| crystal | functional | remark | result |
|---|---|---|---|
| amorphous Sr–Ga–Nb–O–N (19.6 at.% Sr, 16.6 at.% Ga, 7.4 at.% Nb, 43.5 at.% O and 13 at.% N) | ML-r2SCAN meta-GGA | a learned potential made the glass | estimated band gap E$_g$ including band-tail states 2.81 eV |
| amorphous Sb26Ge22S52 | ML-r²SCAN+D3 | a learned potential made the glass | estimated band gap (tail states excluded) 1.62 eV |